Machine-learning estimates, not calculations

[ML-predicted r2SCAN+rVV10] La(001) deposited on Nb2C(0001) (remark: this method has passed no lab check, and failed one on pairs that react): work of separation = 2.89 J/m2
[ML-predicted r2SCAN+rVV10] SnO2(100) (P42/mnm)/AlInP2(100) (P-4m2) [zincblende (110)]: work of separation = 1.78 J/m2
[ML-predicted r2SCAN+rVV10] Ru(0001) (P63/mmc)/Ni3C(10-14) (R-3c): work of separation = 4.3 J/m2
[ML-predicted r2SCAN+rVV10] Pbca ZnAs(001) on P42/mbc PdSe(100): work of separation = 1.46 J/m2